# Approximate values from a learned model for real and hypothetical materials (not calculations)

Na₂Cd₇ (space group P3̄m1, #164); ML-r²SCAN; resistivity at 300 K: 15.6 μΩ cm
TiNb₂AlCo₂ (space group P6₃/mmc, #194); ML-r²SCAN; resistivity at 300 K: 96 μΩ cm
W4CrCo6B (space group R-3m); ML-r²SCAN; resistivity at 300 K: 70 μΩ cm
Ni₅AuSe₈ (space group F4̄3m, #216); ML-r²SCAN; resistivity at 300 K: 56 μΩ cm
Y₁₄N₉S₅ (space group Pmmm, #47); ML-r²SCAN; resistivity at 300 K: 28.4 μΩ cm
Mn₇Pd₉ (space group I4/mmm, #139); ML-PBEsol; resistivity at 300 K: 12.0 μΩ cm
Sr₂Li₉Sc₄In₉ (space group Ibam, #72); ML-PBEsol; resistivity at 300 K: 73 μΩ cm
TiW (space group Cmmm); ML-PBEsol + spin-orbit coupling; resistivity at 300 K: 25.9 μΩ cm
Hf₃N (space group P6₃22, #182); ML-r²SCAN; resistivity at 300 K: 67 μΩ cm
Ba₃Mg₉Zn₂Cd (space group P6̄m2, #187); ML-r²SCAN; resistivity at 300 K: 51 μΩ cm
Sr₄FeIr₃ (space group Pmm2, #25); ML-r²SCAN; resistivity at 300 K: 52 μΩ cm
Rb₂Al₃Te₆ (space group C2/m, #12); ML-r²SCAN; resistivity at 300 K: 87 μΩ cm
Pm₄C₂O (space group R3̄m, #166); ML-PBEsol; resistivity at 300 K: 56 μΩ cm
ThTi₂NbN (space group P4/mbm, #127); ML-r²SCAN; resistivity at 300 K: 34.7 μΩ cm
Ba₂Pt₆B (space group Fm3̄m, #225); ML-r²SCAN; resistivity at 300 K: 22.4 μΩ cm
Ta4NiAs (space group P4/mcc); ML-PBEsol + spin-orbit coupling; resistivity at 300 K: 79 μΩ cm